# Estimates from a network trained on simulations for real and hypothetical materials

[ML-r2SCAN] TiTa2W5In (P4/nmm): estimated energy band gap = 0.0 eV
[ML-r²SCAN+U and HSE06] InCoF5 (C2/c): low-frequency dielectric constant = 7
[ML-r2SCAN] Ti4GeTe8 (C2/m): heat of formation = -0.7 eV/atom
[ML-RPBE] Zr3ScCu3As3 (P3), (0001) surface: DFT-RPBE adsorption energy E_ads of S = -2.5 eV
[ML-r²SCAN with HSE06 band edges] TaRu on 6H-SiC(000-1) (remark: this method failed a lab check): Ec − EF at the interface = 1.0 eV
[ML-HSE06] cubic Mn-I boracite (Mn3B7O13I), (110) surface, from the bulk band edges: ionization potential = 7.1 eV
[ML-r²SCAN+rVV10] amorphous Zn40Te35Se25 (remark: a learned potential made the glass): energy of formation from the elements = -0.4 eV/atom
[ML-HSE06] ScBi31Ca16O64 (Cm): estimated energy band gap = 2.8 eV